Surrogate-model predictions

ML-r2SCAN run on 4H-SiC, As_C + V_C complex in the -2 charge state finished: hopping barrier for long-range diffusion = 3.53 eV
ML-predicted r2SCAN run on GaAs, Pd atom at an interstitial site in the +1 charge state, zinc-blende finished: migration energy = 0.24 eV
estimated r2SCAN run on germanium, Nb interstitial [+2] finished: kinetic barrier to long-range diffusion = 1.47 eV
ML-predicted HSE06 run on MgO, I_O–V_O complex carrying total charge -1, rock-salt finished: energy barrier for diffusion (excluding formation) = 5 eV
surrogate r2SCAN run on TaN in P-6m2, Mg migration by the vacancy mechanism, WC-type, on N's site, paired with a vacancy of N finished: long-range migration barrier = 4.66 eV
ML-r2SCAN run on Al2O3 in C2/m, -1 state of Sb_Al + V_Al complex, θ-phase finished: migration energy = 3.03 eV
ML-r2SCAN run on Nb in Im-3m, Sb_Nb bound to a nearest-neighbour Nb vacancy, bcc finished: migration barrier = 1.06 eV
surrogate r2SCAN run on ZnTe, Si(Zn) diffusing via V(Zn) [0], zinc-blende finished: energy barrier for diffusion (excluding formation) = 1.88 eV
ML-r2SCAN run on Cu2O, interstitial As in the -1 charge state, cuprite finished: migration barrier = 0.59 eV
ML-r2SCAN run on SnO, interstitial Lu in the +3 charge state, tetragonal finished: migration barrier = 1.1 eV
estimated r2SCAN run on cubic BN, interstitial Br atom with charge +1 finished: migration barrier = 1.64 eV
surrogate HSE06 run on GaSb, Hf on the Ga site paired with a Ga vacancy with charge +2, zinc-blende finished: kinetic barrier to long-range diffusion = 1.89 eV
ML-predicted HSE06 run on SiO2 in P3221, Ge atom at an interstitial site, q = +4, α-quartz finished: migration barrier = 0.64 eV
estimated r2SCAN run on InGaAs2, F_As–V_As complex in charge state +1, ordered zinc-blende finished: activation energy for migration = 2.37 eV
estimated r2SCAN run on SrTiO3 in I4/mcm, Al migration by the interstitial mechanism, tetragonal, charge +3 finished: migration barrier = 1.22 eV
surrogate r2SCAN run on CaF2 in Fm-3m, 0 state of vacancy-mediated Sn_Ca (V_Ca partner), fluorite-type finished: migration barrier = 2.5 eV